At the ML-r2SCAN level, the Ir2PtZr(1 1 0) surface in Cmcm shows a surface energy per unit area of 2.47 J/m^2. According to ML-r²SCAN with HSE06 band edges, RuAl on ZnO(10-10) (remark: this method failed a lab check) has an Ec − EF at the interface of -0.18 eV.